Rough figures, taken from calculations and perturbed at random.

In approximate HSE06 + spin-orbit coupling, the energy of segregation from the bulk associated with substitutional B on Si site 1 (1 Ni and 3 Si neighbors) in the film of the amorphous Ni0.50Si0.50/Si contact (sample 3) is about -0.1 eV.
The short answer is that the approximate HSE06 + spin-orbit coupling hole barrier from Zn0.1875Mg0.8125Te into CdTe for Zn0.1875Mg0.8125Te/CdTe on CdTe(001) is about -0.57 eV.
The value we adopt for the approximate DFT-r2SCAN upper-bound estimate of the three-dimensional migration energy barrier of titanium interstitial migration in monoclinic ZrO2 (+4 charge state) is 2.8 eV.
Using approximate DFT-r2SCAN, we find that the ΔE_seg (Al0.25Ga0.75As bulk → interface) for Sb in place of As at the interface of Al0.25Ga0.75As on GaAs(001) (0.78×10¹⁴ per cm²) is -0.09 eV.
For P for Si in plane 1 (site 1, with 3 Ti, 2 Ge and 1 Si as neighbours) at a contact of amorphous Ti0.62(Si,Ge)0.38 on Si0.5Ge0.5, sample 3, the energy of segregation from the bulk expected from approximate r2SCAN (VASP, unrelaxed) is about -1.02 eV.
Using approximate DFT-HSE06, we find that the E_b (energy cost of separating the pair) for neutral pair from neutral constituents for the oxygen-silicon pair (O_i–Si_Y) in cubic Y2O3 (remark: the host may rearrange around Si_Y–O_i(0)) is 3.67 eV.
The predicted E_b (energy cost of separating the pair) for V_O[0] + V_Sc[3-] → (V_O–V_Sc)[3-] for the vacancy-vacancy pair (V_Sc–V_O) in cubic Sc2O3 (No. 206), using approximate PBE0, is 0.04 eV.
